Estimated by a model fitted to DFT

film of tetragonal TaO$_2$(110) on hexagonal Mg(10$\bar{1}$0); surrogate r2SCAN+rVV10; separation work 1.36 J/m²
film of orthorhombic Ni$_3$B(001) on cubic TlCl(110); surrogate r2SCAN+rVV10 (remark: this method failed a lab check: work of separation); separation work 1.32 J/m²
film of hexagonal YSi$_2$(11$\bar{2}$0) on tetragonal VNi$_3$(001); surrogate r2SCAN+rVV10; separation work 3.4 J/m²
Fm-3m Pt(111) on P63/mcm Zr5Al3C(0001); surrogate r2SCAN+rVV10; separation work 5.04 J/m²
film of cubic LaSb(100) on orthorhombic PdSi(111); surrogate r2SCAN+rVV10; separation work 1.61 J/m²
film of hexagonal LiPd(0001) on hexagonal Ca$_5$P$_3$O$_{12}$F(10$\bar{1}$1); surrogate r2SCAN+rVV10 (remark: this method failed a lab check: work of separation); separation work 1.17 J/m²
Pca21 ZrO2(210) on Fm-3m RbI(110); surrogate r2SCAN+rVV10; separation work 0.62 J/m²
Pca21 ZrO2(100) on Ibam Ba2ZnSb2(010); surrogate r2SCAN+rVV10; separation work 0.86 J/m²
film of cubic TiN(100) on tetragonal Nb$_4$N$_5$(001); surrogate r2SCAN+rVV10; separation work 3.85 J/m²
film of hexagonal C(0001) on cubic KCl(100); surrogate r2SCAN+rVV10 (remark: this method failed a lab check: work of separation); separation work 0.26 J/m²
film of hexagonal La$_{10}$Si$_8$O$_3$(10$\bar{1}$0) on monoclinic Ta$_2$O$_5$(100); surrogate r2SCAN+rVV10 (remark: this method failed a lab check: work of separation); separation work 1.62 J/m²
film of cubic BaO(100) on tetragonal Ba$_2$SnO$_4$(001); surrogate r2SCAN+rVV10; separation work 0.46 J/m²
Pm-3n V3Sb(100) on P63/m Ti3Se4(10-10); surrogate r2SCAN+rVV10; separation work 2.32 J/m²
film of cubic NiMnSb(100) on cubic Ni$_3$Ge(111); surrogate r2SCAN+rVV10; separation work 3.03 J/m²
film of hexagonal Be(10$\bar{1}$0) on hexagonal Zn(0001); surrogate r2SCAN+rVV10; separation work 2.02 J/m²
P4/mmm TaRu(101) on R-3c Ga2O3(01-12); surrogate r2SCAN+rVV10 (remark: this method failed a lab check: work of separation); separation work 2.91 J/m²
film of tetragonal TaNi$_2$(110) on orthorhombic Ta$_5$B$_6$(111); surrogate r2SCAN+rVV10; separation work 4.79 J/m²
P6222 NbGe2(10-11) on Imm2 SrSi6N8(010); surrogate r2SCAN+rVV10 (remark: this method failed a lab check: work of separation); separation work 1.9 J/m²
F-43m GaSb(100) on R-3 ZnTiO3(0001); surrogate r2SCAN+rVV10; separation work 0.86 J/m²
Pm-3m SrHg(100) on Pbca ZnSb(001); surrogate r2SCAN+rVV10 (remark: this method failed a lab check: work of separation); separation work 1.21 J/m²
film of hexagonal AlB$_2$(10$\bar{1}$1) on hexagonal Zr(0001); surrogate r2SCAN+rVV10; separation work 4.22 J/m²
film of hexagonal Ni$_3$N(0001) on tetragonal MnIr(110); surrogate r2SCAN+rVV10; separation work 4.57 J/m²
film of orthorhombic ZrGe(010) on cubic ScRh$_3$(100); surrogate r2SCAN+rVV10; separation work 4.33 J/m²
film of cubic Co$_2$MnSi(111) on hexagonal ThNi$_2$(0001); surrogate r2SCAN+rVV10; separation work 5.08 J/m²
film of cubic NbIr$_3$(110) on tetragonal MoO$_2$(101); surrogate r2SCAN+rVV10; separation work 3.29 J/m²
R-3m CaCN2(01-12) on I-42d CaGeN2(100); surrogate r2SCAN+rVV10; separation work 1.38 J/m²
film of orthorhombic CuSe$_2$(010) on orthorhombic ZrSi(010); surrogate r2SCAN+rVV10; separation work 1.46 J/m²
I41md NbAs(001) on P6222 NbGe2(0001); surrogate r2SCAN+rVV10; separation work 4.48 J/m²
P-6m2 MoC(10-11) on P63/mmc Zr3Al3C5(0001); surrogate r2SCAN+rVV10; separation work 2.6 J/m²
film of hexagonal V$_2$GaC(0001) on hexagonal TaGe$_2$(0001); surrogate r2SCAN+rVV10; separation work 5.41 J/m²
Pm-3m ErMg(110) on P21/c MoO2(100); surrogate r2SCAN+rVV10; separation work 3.38 J/m²
film of cubic PrPt$_2$(100) on cubic ZnSe(110); surrogate r2SCAN+rVV10 (remark: this method failed a lab check: work of separation); separation work 1.61 J/m²